Machine-learning estimates, not calculations

Formula & Functional & Remark & Separation work [J/m2] \\
\hline
Fm-3m TbAs(100) on P-3m1 SrZn2As2(10-11) & estimated r2SCAN+rVV10 & this method failed a lab check: work of separation & 0.84 \\
orthorhombic CrB (111) on a monoclinic ZrTe$_3$ (001) substrate & estimated r2SCAN+rVV10 & - & 1.04 \\
cubic Ir (100) on a monoclinic Ni$_3$Sn$_4$ (001) substrate & estimated r2SCAN+rVV10 & - & 4.01 \\
hexagonal YCu$_5$ (0001) on a hexagonal Cd (0001) substrate & estimated r2SCAN+rVV10 & - & 2.41 \\